formula  space group  system  theory  result
Au3Ga4Cu2(031)  Immm  -  ML-r2SCAN  electron work function 4.52 eV
KNO3  P4332  (110) surface  ML-r2SCAN+rVV10  ionization potential 6.10 eV